# Estimates from a network trained on simulations for real and hypothetical materials (not simulated directly)

Crystal	Space group	Method	Bulk modulus [GPa]
Gd3Mn2Ge3	Cmcm	ML-r2SCAN meta-GGA	78
Ba6I3Br2ClF6	R3	ML-r2SCAN+rVV10	34.2
NiCo3Ge3S5	R3	ML-r2SCAN meta-GGA	126
Sc3C4	R-3m	ML-r2SCAN+rVV10	149
SrCa4AlCo4Si2Sn2	Fmm2	ML-r2SCAN meta-GGA	54
Na6Cu2O	C2/m	ML-r2SCAN meta-GGA	18.1
Sc12Ga4Si5Ru	I4mm	ML-r2SCAN meta-GGA	90
Pd3AgCuAuTe6	P3	ML-r2SCAN meta-GGA	76
MgMn2Fe4Sn6	Cmmm	ML-r2SCAN meta-GGA	82
Li3FeO3	Pnma	ML-r2SCAN meta-GGA	87
C2H8Li2N8O8	C2/c	ML-r2SCAN+rVV10	32.6
Er2ZrAl9Pd6Pt12	P31m	ML-r2SCAN meta-GGA	177